Machine-learning estimates, not calculations

Crystal	Theory	Remark	Work of separation [J/m²]
La (111) coating on LaGaO3 (010)	ML-r2SCAN+rVV10	this method failed a lab check: a work of adhesion's change between two substrates	3.4
I4/mcm Ba3SiO5(001) on R-3m BaNiF6(10-10)	ML-r2SCAN+rVV10	-	1.1